# Surrogate-model predictions for known or invented materials (not first-principles results)

With ML-r²SCAN, quasi-harmonic to first order, we obtain for CuCa (#62) a mean linear thermal expansion coefficient at room temperature from r2SCAN of 18 ppm/°C.